Estimated by a model fitted to DFT

the Li (110)–rutile-structured SiO2 (100) interface was studied in ML-estimated r2SCAN+rVV10 (remark: this method failed a lab check: a work of adhesion's change between two substrates), where its ideal work of separation (W_sep) equals 1.06 J/m^2.
Within ML-estimated r2SCAN+rVV10, cubic Ir (111) deposited on fcc Rh (100) is found to have a separation work of 5.22 J/m^2.
cubic MgS (100) deposited on rhombohedral ZnGeO3 (0001) was studied in ML-estimated r2SCAN+rVV10, where its separation work equals 0.61 J/m^2.
4H SiC (11-20) deposited on orthorhombic InGaN2 (010) [wurtzite (10-10)] was studied in ML-estimated r2SCAN+rVV10, where its separation work equals 2.72 J/m^2.